crystal & functional & remark & Young's modulus of elasticity [GPa] \\
\hline
melt-quenched amorphous In$_{0.59}$Sn$_{0.23}$Zn$_{0.13}$Hf$_{0.05}$O$_{1.575}$ & ML-r2SCAN+rVV10 & a learned potential made the glass & 113 \\